Surrogate-model predictions

formula, case, functional, remark, thermodynamic +2/+1 level above the valence band [eV]
wurtzite GaN, nearest-neighbour pair of one Te atom in place of a host N atom and Sr on the Ga sublattice, ML-HSE06, shallow levels aren't counted, 0.48